Surrogate-model predictions for possibly hypothetical materials.

## C23H15ClO [P2_1]
ML-r2SCAN+rVV10 results
effective mass of a hole (m*_h): 9 m0

## Fe(110)/olivine-type BeAl2O4(100) stack
ML-r2SCAN+rVV10 with HSE06 band edges results
n-type SBH: 4.7 eV

## BaPd6As4 [P-6m2]
ML-r2SCAN meta-GGA results
enthalpy of formation: -0.5 eV atom⁻¹

## Fr2TiBr6 [Fm-3m]
ML-r2SCAN+rVV10 results
compression modulus: 15 GPa